Q: What does ML-r2SCAN+rVV10 give for CuAu (101) on a C-ended MoC (0001) substrate (remark: this method failed a lab check)?
A: The work of separation is 3.38 J/m².

Task: estimate the ML-r2SCAN+rVV10 result for CuPd (110) on a Mo5Si3 (101) substrate (remark: this method failed a lab check).
Answer: work of separation 3.85 J/m²

Task: estimate the ML-r2SCAN+rVV10 result for RuAl (110) on a Ta2Si (101) substrate (remark: this method failed a lab check).
Answer: work of separation 4.48 J/m²

Task: estimate the ML-r2SCAN+rVV10 result for Cu(001) on Na2O(111) (antifluorite structure) (remark: this method failed a lab check).
Answer: work of separation 0.54 J/m²

Task: estimate the ML-r2SCAN+rVV10 result for CuAu (101) on a ZnWO4 (010) substrate (remark: this method failed a lab check).
Answer: work of separation 0.71 J/m²

Q: What does ML-r2SCAN+rVV10 give for Pt3Sn (111) on a HfC (110) substrate (remark: this method failed a lab check)?
A: The work of separation is 4.04 J/m².

Task: estimate the ML-r2SCAN+rVV10 result for Sr (111) on a MoB (110) substrate (remark: this method failed a lab check).
Answer: work of separation 2.09 J/m²

Task: estimate the ML-r2SCAN+rVV10 result for Pt (001) on a TaN-ended Ta2N (11−21) substrate (remark: this method failed a lab check).
Answer: work of separation 5.19 J/m²

Q: What does ML-r2SCAN+rVV10 give for Fe (110) on a WC-ended W2C (110) substrate (remark: this method failed a lab check)?
A: The work of separation is 4.54 J/m².

Task: estimate the ML-r2SCAN+rVV10 result for Pt3Sn (111) on a LaGaO3 (120) substrate (remark: this method failed a lab check).
Answer: work of separation 1.22 J/m²

Q: What does ML-r2SCAN+rVV10 give for Fe (110) on a layered boron nitride-structured BN (0001) substrate (remark: this method failed a lab check)?
A: The work of separation is 0.57 J/m².

Q: What does ML-r2SCAN+rVV10 give for Pd (111) on a zinc blende-structured SiC (110) substrate (remark: this method failed a lab check)?
A: The work of separation is 3.75 J/m².

Q: What does ML-r2SCAN+rVV10 give for CuZn(110) on KBr(110) (rock salt structure) (remark: this method failed a lab check)?
A: The work of separation is 0.36 J/m².

Task: estimate the ML-r2SCAN+rVV10 result for Co (0001) on a Ta2C (0001) substrate (remark: this method failed a lab check).
Answer: work of separation 5.37 J/m²

Q: What does ML-r2SCAN+rVV10 give for Fe (110) on a N-ended Ta2N (11−21) substrate (remark: this method failed a lab check)?
A: The work of separation is 3.37 J/m².

Q: What does ML-r2SCAN+rVV10 give for Sn (100) on a Nb2C (01−12) substrate (remark: this method failed a lab check)?
A: The work of separation is 2.75 J/m².